Estimates, from a fitted model

Columns: ML-estimated bulk modulus [GPa]; ML-estimated atomic volume Ω [Å³]; ML-estimated highest phonon frequency [cm⁻¹]; ML-estimated formation enthalpy [eV/atom]
ErH₄I₃O₁₁ | 33.8 13.0 1766 -1.02
Bi₃O₅Rb | 31.1 19.0 644 -1.37
Ba₀.₉₂Ni₄Sb₅.₂₁Sn₆.₇₉ | 84 23 204 -0.32
Rb₂Pd₀.₅Te₀.₅C₂ | 22.5 29 1782 -0.23
LiAlS2 | 50 19.7 466 -1.50
CuNa₂O₈S₂ (#15) | 37.0 12.7 1283 -1.72
CaN | 65 17.3 1076 -0.83
BH2O2NClF3 (P-1) | 10.9 12.4 3101 -1.33